amorphous Al<sub>0.7</sub>Si<sub>0.3</sub>O<sub>0.37</sub>N<sub>0.86</sub>/Ge was studied in ML-r²SCAN with hybrid band edges (remark: a learned potential made the glass; this method failed a lab check), where its conduction band offset (Al<sub>0.7</sub>Si<sub>0.3</sub>O<sub>0.37</sub>N<sub>0.86</sub> relative to Ge) equals 2.3 eV.